Estimated by a model fitted to DFT

ZrN(100)/Cu₃Au(111) interface by estimated r2SCAN+rVV10 → work of separation 2.32 J/m²